Approximate values from a learned model for possibly hypothetical materials (not simulated directly)

We ran ML-r²SCAN+U on orthorhombic Zn$_3$CoO$_4$ (#26) and found that its Fröhlich α (electrons) is 0.72.

We ran ML-r²SCAN+U on monoclinic RbNdCuWO$_6$ (#4) and found that its E is 122 GPa.

We ran ML-r2SCAN on orthorhombic Ca$_6$La$_2$ThSn$_6$Ge$_{12}$ (#47) and found that its average interband contribution to Im(ε) in the 800–2500 nm range is 42.5.

When trigonal RhAsBr$_2$ (#156) is calculated with ML-r²SCAN+rVV10, the m$_e$* along c is 0.65 m_0.

When K2MgCdSb2 (P-4m2) is calculated with ML-HSE06, the predicted spin-orbit-corrected direct band-gap energy is 0.83 eV.

We ran ML-r²SCANh, of the electrons alone, at long wavelengths on monoclinic Ca$_2$Ti$_6$O$_{11}$N$_2$ (#8) and found that its index of refraction is 2.25.

We ran ML-r2SCAN on Mg3ZnInFe (Pbcm) and found that its average volume per atom is 18.8 A^3/atom.

We ran ML-r2SCAN on monoclinic Ca$_3$Cu$_2$Ga$_4$ (#12) and found that its −ε$_1$/ε$_2$ at 633 nm is 0.54.

We ran ML-r²SCAN + spin-orbit coupling on orthorhombic ordered Cd$_{0.25}$Hg$_{0.75}$As$_2$ (#24) and found that its VB spin splitting is 17.46 meV.

We ran ML-r2SCAN on rhombohedral Sc$_6$Ni$_{13}$Pt$_3$Si$_7$ (#160) and found that its absolute DOS spin polarization at E$_F$ is 4.6 %.

When monoclinic Al$_2$(FPO$_3$)$_3$ (#11) (at a temperature of 300 K) is calculated with ML-r2SCAN, the median free path ℓ of the phonons that carry heat is 28.2 nm.

When tetragonal Ag$_4$ZrTe$_4$ (#121) is calculated with ML-r²SCAN+rVV10 shifted to the HSE06 gap, the direct absorption edge (α = 10 μm⁻¹) is 2.61 eV.